Note: every value here is a machine-learned estimate of the named method's result; none was calculated or measured. Some random noise has been added.

In ML-predicted HSE06, the binding energy (positive if they attract) (between neutral defects) associated with the complex formed by a C vacancy and a Nb dopant on a Si site (VC–NbSi) in 4H-CSi (P6₃mc, #186) is 2.6 eV.
When the vacancy–cobalt complex (VSr–CoSr) in tetragonal strontium titanium trioxide (No. 140) is treated with ML-predicted HSE06, the complex binding energy (positive means attraction) for neutral defects is 2.36 eV.
For tetragonal zirconia-structured ZrO<sub>2</sub>(101) coated with In(101), with O at a dose of 2.6e14 cm^-2 at the boundary (remark: this method failed a lab check: a work of adhesion's change between two substrates), ML-predicted r2SCAN+rVV10 gives the relaxed work of separation (impurity left on the energetically preferred surface) as about 1.2 J/m².
Evaluating the E_bind (> 0 is attractive) for neutral pair from neutral constituents for Zn substituting for Ge neighboring a Mn interstitial in zinc-blende Si₀.₅Ge₀.₅ (F4̄3m, atomically ordered alloy) with ML-predicted HSE06 gives 1.9 eV.
We report the ML-predicted HSE06 binding energy (isolated defects minus complex) for neutral pair from neutral constituents for Pt in an interstitial position adjacent to Na on the Ge site in zinc-blende Si$_{0.5}$Ge$_{0.5}$ (ordered alloy) as about 3.12 eV.
Going by ML-predicted HSE06, the binding energy (neutral pair from neutral constituents, energy cost of separating the pair) for the (Se_C + Fe_i) complex in diamond (C) should be 1.7 eV.
Here the pairing energy (isolated defects minus complex) for neutral defects for the Ba-Na pair (BaGe–NaGe) in germanium is given by ML-predicted HSE06 as about 2.75 eV.
When N occupying one Si site at the interface of SiGe(100) with an overlayer of a-Hf<sub>0.7</sub>Al<sub>0.3</sub>O<sub>1.59</sub>N<sub>0.18</sub> (remark: an idealized interface; a learned potential made the glass) is treated with ML-predicted r2SCAN, the segregation energy (best interface site versus semiconductor bulk, negative values favour pile-up) is -1.2 eV.
The association energy (energy released on pairing) for neutral defects obtained with ML-predicted HSE06 for Pt on Si's site next to interstitial Ag in diamond cubic Si (Fd-3m) is 1.8 eV.
Result for the interface between Co(0001) and SrO-terminated SrTiO<sub>3</sub>(001) containing Al at 5.3 atoms per nm² (remark: this method failed a lab check: a work of adhesion's change between two substrates), ML-predicted r2SCAN+rVV10 level, work of separation: about 2.02 J/m².
We report the ML-predicted r2SCAN minimum segregation energy (interface minus semiconductor interior, at the most favourable site) for the Mo/Si(110) heterointerface hosting an interstitial Ni atom (remark: an idealized interface) as -1.7 eV.
The ML-predicted r2SCAN value of the dopant segregation energy for S at an interstitial site sitting between the AuCu<sub>3</sub> film and the Si(100) surface (remark: an idealized interface) is -0.6 eV.
With ML-predicted HSE06, the Eb (neutral pair from neutral constituents, energy released on pairing) for a Br dopant on a Si site neighboring a vanadium dopant on a Si site in zinc-blende SiGe (chemically ordered alloy) is 1.10 eV.
If you need the association energy (positive if bound) for neutral pair from neutral constituents for H on Si's site next to S on Ge's site in zinc-blende SiGe (F-43m, an ordered alloy), ML-predicted HSE06 gives 2.4 eV.
ML-predicted HSE06 | the As–Be complex (As(Si)–Be(Ge)) in zinc-blende SiGe (atomically ordered alloy) | binding energy (positive if they attract) (between neutral defects) | 1.9 eV
According to ML-predicted HSE06, the association energy (positive = bound) for neutral defects for a nearest-neighbor Al_La–Ge_La pair in hexagonal La2O3 equals 0.60 eV.
